Estimated by a model fitted to DFT

crystal; theory; remark; result
K2NiF4-type Ba₂ZrS₄ (001) deposited on t-ZrO₂ (100); ML-estimated r2SCAN+rVV10; -; separation work 0.7 J/m2
In(101) on B-ended HfB2(0001) (aluminium diboride structure); ML-estimated r2SCAN+rVV10; this method has passed no lab check, and failed one on pairs that react; ideal work of separation (W_sep) 2.3 J/m2
B2 NdHg (100) deposited on cubic RbF (100); ML-estimated r2SCAN+rVV10; this method failed a lab check: work of separation; separation work 0.8 J/m2
trigonal BaMg₂As₂ (0001) deposited on hexagonal AlN (101̄0); ML-estimated r2SCAN+rVV10; -; separation work 1.5 J/m2
interface between Pb (001) and molybdenum disilicide-type WSi₂ (101); ML-estimated r2SCAN+rVV10; this method has passed no lab check, and failed one on pairs that react; ideal work of separation (W_sep) 1.4 J/m2
cubic TmAu (100) deposited on cubic Cu₃NbS₄ (110); ML-estimated r2SCAN+rVV10; this method failed a lab check: work of separation; separation work 2 J/m2
orthorhombic Ca₂Ge (100) deposited on trigonal SrMg₂Sb₂ (101̄1); ML-estimated r2SCAN+rVV10; -; separation work 0.9 J/m2
orthorhombic CsPbBr₃ (010) deposited on cubic KMgF₃ (110); ML-estimated r2SCAN+rVV10; -; separation work 0.4 J/m2
cubic NbO (110) deposited on orthorhombic Mo₂C (101); ML-estimated r2SCAN+rVV10; -; separation work 3.5 J/m2
trigonal PtSe₂ (0001) deposited on tetragonal NbP (001); ML-estimated r2SCAN+rVV10; -; separation work 2.4 J/m2
monoclinic Ir₄Si₅ (001) deposited on B32 LiGa (100); ML-estimated r2SCAN+rVV10; -; separation work 2.3 J/m2
W(110) on LaGaO3(010) (orthorhombic perovskite structure); ML-estimated r2SCAN+rVV10; this method failed a lab check: a work of adhesion's change between two substrates; ideal work of separation (W_sep) 2.9 J/m2